Approximate values: calculated results with some random noise added.

Approximate r2SCAN+rVV10 with HSE06 band edges valence band discontinuity ΔEv (positive if higher in Si) for Si (110) [Fd-3m] on top of SiO2 (10-10) [P3_221]: about 4.55 eV.
The approximate r2SCAN number for the segregation energy E_seg from the Si0.75Ge0.25 interior of Sn in place of Ge or Si at the interface of Si on Si0.75Ge0.25(001) (0.41×10¹⁴ per cm²) (remark: the alloy is an ordered stand-in) is 0.02 eV.
Q: What is the approximate HSE06 association energy (La_Hf^{0} + Y_Hf^{0} → (La_Hf-Y_Hf)^{0}, positive means attraction) for La on Hf's site next to Y on Hf's site in HfO2 (Pca21)? A: 0.38 eV.
[approximate HSE06] The association energy (Si_C^{0} + N_i^{+1} → (Si_C-N_i)^{+1}, positive means attraction) for Si on C's site next to interstitial N in 4H-SiC (P63mc) (remark: Si_C–N_i can rearrange into a lower defect; N_i can rearrange into a lower defect) is about 1.6 eV.
For Zn on Ga's site next to a vacancy of Sb in zinc-blende GaSb (F-43m) (remark: v_Sb can rearrange into a lower defect), the association energy (neutral defects, positive means attraction) expected from approximate HSE06 is 1.40 eV.
For In_Si in the film at the a-Ti0.50Si0.50/Si interface (wide sample 10, site 10, coordination: 4 Ti, 3 Si), approximate r2SCAN (Ansatz, unrelaxed, spin orbit: False) gives the ΦBn shift as -0.04 eV.
The approximate r2SCAN data give the dopant–vacancy binding energy (positive for a bound pair) for vacancy-mediated silver diffusion on the platinum sublattice in fcc Pt as about -0.07 eV.
Result for the 2D heterostructure BN/PdSe2, approximate r2SCAN+rVV10 with HSE06 band edges level, conduction band discontinuity ΔEc (positive if higher in BN): about 2.95 eV.
The entry for Be on Si's site next to F on C's site in 4H-SiC (P63mc) records the approximate r2SCAN association energy (Be_Si^{-2} + F_C^{+1} → (Be_Si-F_C)^{-1}, positive means attraction) as 3.05 eV.
The segregation energy relative to the bulk for the arsenic impurity occupying silicon site 1 in plane 4, surrounded by 4 Si, at an amorphous Ti0.50Si0.50 contact on silicon (sample 14), according to approximate HSE06 (VASP, unrelaxed, k points: 2), is -0.1 eV.
